BaCuF6 (space group R-3m) | ML-r²SCAN | minimum unscreened plasma frequency: 1.02 eV
Ga3Ru2Mg (space group No. 191) | ML-r²SCAN | minimum unscreened plasma frequency: 3.05 eV
NiCoSc2Ge4 (space group No. 14) | ML-r²SCAN | minimum unscreened plasma frequency: 2.32 eV
CoFe3W2 (space group No. 194) | ML-r²SCAN | minimum unscreened plasma frequency: 2.66 eV
MgIr7 (space group I4/mmm) | ML-r²SCAN | minimum unscreened plasma frequency: 4.08 eV
Fe3Ru5Zr2 (space group No. 36) | ML-r²SCAN | minimum unscreened plasma frequency: 1.59 eV
In2CoTe (space group Cmmm) | ML-r²SCAN | minimum unscreened plasma frequency: 1.34 eV
Zn2NiY (space group No. 63) | ML-r²SCAN | minimum unscreened plasma frequency: 3.42 eV
Zn4CuPd3 (space group No. 123) | ML-r²SCAN | minimum unscreened plasma frequency: 6.30 eV
NiTi2Sb2 (space group No. 194) | ML-r²SCAN | minimum unscreened plasma frequency: 1.48 eV
Hf7CaS12 (space group No. 63) | ML-r²SCAN | minimum unscreened plasma frequency: 0.87 eV
IrMn3Nb2 (space group No. 4) | ML-r²SCAN | minimum unscreened plasma frequency: 1.23 eV